compound & space group & case & functional & result \\
\hline
TiCa$_2$SrGeO$_7$ & C2/c & - & ML-r2SCAN shifted to the HSE06 gap & refractive index at long wavelengths 1.99 \\
Ca$_2$GeSe$_4$ & Pnma & - & ML-DFT-HSE06 & reflectance below the gap 0.140 \\
Ga$_3$Re$_5$Y & P4/mnc & - & ML-DFT-r2SCAN & elastic constant (C11) 326 GPa \\
GaAl$_6$Si$_3$Ge$_2$SbAs$_{12}$ & P6mm & - & ML-DFT-r2SCAN & hole mass (in the ab plane) 0.53 m_e \\
Al$_2$ZnGeN$_4$ & I$\bar{4}$2m & Sb-for-Ge substitution (Sb$_{\mathrm{Ge}}$) & ML-r2SCAN, against HSE06's band edges & defect's deepest level, from the nearer band edge 0.85 eV \\
film of fcc aluminum(110) on orthorhombic yttrium monosilicide (111) & - & - & ML-r2SCAN+rVV10 & shortest distance across 2.46 Å \\
Ba2Zr2O5 & I4/mmm & - & ML-DFT-r2SCAN & resistivity times mean free path 186 ×10⁻¹⁶ Ω m² \\
AlCr$_4$ & I4/m & - & ML-DFT-r2SCAN & longitudinal sound speed 6.71 km/s \\
Ti2MoAs2 & P3m1 & - & ML-DFT-r2SCAN & least unscreened plasma energy over polarisations 2.39 eV \\
K4AcNi3RuO9 & Ama2 & - & ML-r2SCAN+U & distance to the next conduction band of its spin 0.03 eV \\
V$_4$LaAcO$_{13}$ & P2$_1$3 & - & ML-DFT-r2SCAN & largest longitudinal d 1.9 pC/N \\
Zn$_2$HfLa & P4/mmm & - & ML-DFT-r2SCAN & states at Fermi level 0.71 per eV per atom \\
MgZnO$_2$ & I4$_1$/amd & - & ML-DFT-r2SCAN & vibrational free energy (298 K) 39 meV/atom \\
BeCd$_2$Te$_3$ & P3$_1$ & - & ML-r2SCAN + SOC & r2SCAN gap with the coupling 1.67 eV \\
Am$_2$CsF$_8$ & C2/m & - & ML-DFT-r2SCAN & states at Fermi level with spin-orbit coupling 0.84 per eV per atom \\
PtZn$_3$Al$_4$Zr$_4$Mg & Pmmm & - & ML-DFT-r2SCAN & universal anisotropy index 0.48 \\